# Values estimated by a neural network for possibly hypothetical materials (not simulated directly)

Compound & Symmetry & Theory & Result \\
\hline
InGa(BO$_{3}$)$_{2}$ & R$\bar{3}$ & ML-r²SCAN & electronic permittivity 3.43 \\
MgInAlSe$_{4}$ & I$\bar{4}$ & ML-HSE06 & electronic permittivity 5.35 \\
C$_{4}$H$_{14}$N$_{2}$O$_{10}$Te$_{2}$V$_{2}$ & P$\bar{1}$ & ML-HSE06 & electronic permittivity 3.34 \\
CaGa$_{2}$GeS$_{6}$ & P1 & ML-r²SCANh & electronic permittivity 4.86 \\
Zn$_{3}$BeSe$_{4}$ & R3m & ML-GGA-PBEsol & electronic permittivity 6.60 \\
Cs$_{2}$LiAs$_{3}$O$_{9}$ & P2$_{1}$3 & ML-r²SCAN & electronic permittivity by r2SCAN 2.54 \\
La$_{12}$Sb$_{3}$PO$_{28}$ & C2/m & ML-r²SCAN & electronic permittivity by r2SCAN 4.09 \\
YCoO(PO$_{4}$) & P2$_{1}$/c & ML-HSE06 & electronic permittivity 3.22 \\